The following values are all machine-learning estimates of the named functional's results, rather than calculations or measurements. Some random noise has been added.

The ML-predicted r2SCAN+rVV10 result for the work of separation after relaxation of matlockite-structured bismuth oxychloride (001) covered first with 1.3e15 Mg atoms per square centimetre and then with platinum(001) (remark: this method failed a lab check: a work of adhesion's change between two substrates) is about 0.80 J m-2.
The ML-predicted hybrid DFT (HSE06) result for the binding energy Eb (neutral pair from neutral constituents, energy released on pairing) of a defect pair of the F interstitial and a substitutional S atom in diamond cubic Si (Fd-3m, #227) is about 1.9 eV.
As for an interstitial vanadium atom at the interface of silicon(001) with an overlayer of gadolinium (remark: an idealized interface), the interfacial segregation energy with ML-predicted DFT (r2SCAN) comes out at -2.2 eV.
The binding energy (positive if they attract) (between neutral defects) that ML-predicted hybrid DFT (HSE06) assigns to Sc on Mo's site next to W on Mo's site in 2H-MoS2 (P63/mmc) is 0.79 eV.
Question: For titanium nitride (001)/TiO2-terminated cubic perovskite-structured strontium titanate (001) with 1.1e15 atoms/cm² of N between film and substrate (remark: not checked against measurements), what is the work of adhesion (energy per area to part the interface into relaxed surfaces, leaving the impurity where the energy is lower) in ML-predicted DFT (r2SCAN)? Answer: 0.1 J m-2.
ML-predicted DFT (r2SCAN) puts the relaxed work of separation (impurity left on the energetically preferred surface) for an interface holding 1.2e15 atoms/cm² of F between CuAu(101) and zirconia(001) (tetragonal zirconia type) (remark: not checked against measurements) at 1.3 J m-2.
Question: For substitutional Al on the Si site at the junction of Mo₃Ge and silicon(111) (remark: an idealized interface), what is the segregation energy (energy change on moving the dopant from inside the semiconductor to its most stable interface site) in ML-predicted DFT (r2SCAN)? Answer: -1.02 eV.
[ML-predicted hybrid DFT (HSE06)] The interstitial trapping energy (energy before capture minus energy after, neutral charge states throughout) for the defect in α-Ge made by adding a single Ag interstitial to a vacancy with four C on neighbouring lattice sites is about 3.9 eV.
For a substitutional vanadium dopant next to a substitutional Nb dopant in elemental silicon-I, the ML-predicted hybrid DFT (HSE06) binding energy (positive if they attract) (between neutral defects) is 2.1 eV.
The table lists the ML-predicted hybrid DFT (HSE06) binding energy (positive if they attract) (between neutral defects) for the B-Zr pair (B_In–Zr_In) in zinc-blende InP (#216) as 0.8 eV.
Next is Si (elemental silicon) containing the H interstitial attached to a complex of one vacancy and two Al on adjoining lattice sites (remark: all defects neutral), where ML-predicted hybrid DFT (HSE06) puts the interstitial-to-cluster binding energy at 2.1 eV.
Going by ML-predicted hybrid DFT (HSE06), the pairing energy (> 0 is attractive) for neutral defects for a nearest-neighbor Mg_Si–Ta_Si pair in Si should be about 2.6 eV.
With the ML-predicted DFT (r2SCAN) functional, the relaxed adhesion energy (work per area to split the interface, minimized over which surface keeps the impurity) for titanium disilicide (111) (C54 type) covered first with a sheet density of 4.5e14 F atoms per cm² and then with cobalt aluminide (110) (remark: not checked against measurements) works out to about 1.92 J m-2.
The stepwise interstitial binding energy for diamond-cubic Ge (Fd-3m) containing the Cr_i defect attached to a complex of one vacancy and two Mg on adjoining lattice sites (remark: all defects neutral), according to ML-predicted hybrid DFT (HSE06), is 2.0 eV.
